Estimates for ideal, clean interfaces

With estimated r2SCAN+rVV10, we obtain for a film of HfO2(001) [Pbca] on SrSe(100) [Fm-3m] a work of separation of 0.93 J/m². Calculations on a film of Cu2GeTe3(010) [Imm2] on LaGa2(10-11) [P6/mmm] with estimated r2SCAN+rVV10 yield a work of separation of 1.32 J/m². With estimated r2SCAN+rVV10, we obtain for a film of Co2Si(101) [Pnma] on TiRe(111) [Pm-3m] a work of separation of 5.23 J/m². With estimated r2SCAN+rVV10, we obtain for the AgMg(110)/Ta2C(0001) interface (remark: this method has passed no lab check, and failed one on pairs that react) a work of separation of 3.26 J/m². Calculations on Fm-3m Rh(100) on Fm-3m ThP(100) with estimated r2SCAN+rVV10 yield a work of separation of 3.86 J/m². With estimated r2SCAN+rVV10, we obtain for a film of NiAl(111) [Pm-3m] on CsBr(110) [Pm-3m] (remark: this method failed a lab check: work of separation) a work of separation of 0.55 J/m². Calculations on a film of Re(0001) [P63/mmc] on CuAlSe2(101) [I-42d] with estimated r2SCAN+rVV10 (remark: this method failed a lab check: work of separation) yield a work of separation of 1.83 J/m². With estimated r2SCAN+rVV10, we obtain for a film of KHgF3(110) [Pm-3m] on SrMg2N2(0001) [P-3m1] a work of separation of 1.84 J/m². Calculations on the Rh(001)/BeAl2O4(101) interface with estimated r2SCAN+rVV10 (remark: this method failed a lab check: a work of adhesion's change between two substrates) yield a work of separation of 1.91 J/m². Calculations on Fd-3m HfMo2(111) on Pm-3m TbHg(111) with estimated r2SCAN+rVV10 yield a work of separation of 4 J/m². Calculations on a film of Hf2S(10-10) [P63/mmc] on Ta2AlC(0001) [P63/mmc] with estimated r2SCAN+rVV10 yield a work of separation of 3.61 J/m². Calculations on a film of AcOCl(001) [P4/nmm] on BaHCl(101) [P4/nmm] with estimated r2SCAN+rVV10 yield a work of separation of 0.64 J/m². Calculations on Fd-3m NdMg2(110) on Pm-3m Sr3BiN(110) with estimated r2SCAN+rVV10 (remark: this method failed a lab check: work of separation) yield a work of separation of 1.05 J/m². With estimated r2SCAN+rVV10, we obtain for a film of WB2(0001) [P63/mmc] on Ba2CaWO6(101) [I4/m] (remark: this method failed a lab check: work of separation) a work of separation of 0.89 J/m². With estimated r2SCAN+rVV10, we obtain for Pnma Nb2C(100) on Fm-3m TbAs(100) a work of separation of 2.28 J/m². Calculations on a film of PtAl(111) [P213] on W(100) [Pm-3n] with estimated r2SCAN+rVV10 yield a work of separation of 4.78 J/m². Calculations on a film of CoSi(111) [P213] on ZnFe2O4(111) [Fd-3m] with estimated r2SCAN+rVV10 (remark: this method failed a lab check: work of separation) yield a work of separation of 2.54 J/m². With estimated r2SCAN+rVV10, we obtain for Pm-3m MgPd(110) on Pm-3m MgAu(111) a work of separation of 2.07 J/m². Calculations on a film of YGe3(010) [Cmcm] on V3Sn(100) [Pm-3n] with estimated r2SCAN+rVV10 yield a work of separation of 3.2 J/m². With estimated r2SCAN+rVV10, we obtain for P63mc PbI2(0001) on P4/nmm LaOF(101) a work of separation of 0.23 J/m². With estimated r2SCAN+rVV10, we obtain for Cmcm ZrSi(001) on P42/mnm TiO2(101) (remark: this method failed a lab check: work of separation) a work of separation of 1.88 J/m². Calculations on a film of La4Ti3O12(10-14) [R-3] on AlP(100) [F-43m] with estimated r2SCAN+rVV10 yield a work of separation of 2.11 J/m². With estimated r2SCAN+rVV10, we obtain for a film of ScPt(110) [Pm-3m] on Ni3C(11-23) [R-3c] a work of separation of 3.43 J/m². With estimated r2SCAN+rVV10, we obtain for a film of SiC2N4(111) [Pn-3m] on PtF4(010) [Fdd2] a work of separation of 1.23 J/m². With estimated r2SCAN+rVV10, we obtain for P63/mcm Zr5Si3(10-10) on Fd-3m MgAl2O4(110) (remark: this method failed a lab check: work of separation) a work of separation of 2.08 J/m². With estimated r2SCAN+rVV10, we obtain for P4132 Nb3Al2C(110) on Pmc21 ScAlN2(110) [wurtzite (10-10)] (remark: this method failed a lab check: work of separation) a work of separation of 2.72 J/m². With estimated r2SCAN+rVV10, we obtain for a film of V3B4(110) [Immm] on ScTe(10-10) [P63/mmc] a work of separation of 1.33 J/m². With estimated r2SCAN+rVV10, we obtain for a film of Cu3NbSe4(110) [P-43m] on BAs(110) [F-43m] a work of separation of 0.83 J/m². With estimated r2SCAN+rVV10, we obtain for a film of CuAlO2(10-10) [P63/mmc] on BaSrTi2O6(110) [I4mm] [perovskite (100)] a work of separation of 0.98 J/m². With estimated r2SCAN+rVV10, we obtain for a film of Tc(10-10) [P63/mmc] on SrSi6N8(110) [Imm2] (remark: this method failed a lab check: work of separation) a work of separation of 4.04 J/m². With estimated r2SCAN+rVV10, we obtain for a film of ZrN(100) [Fm-3m] on VNi3(101) [I4/mmm] a work of separation of 3.41 J/m². With estimated r2SCAN+rVV10, we obtain for a film of GdSb(100) [Fm-3m] on HfSi2(010) [Cmcm] a work of separation of 2.17 J/m².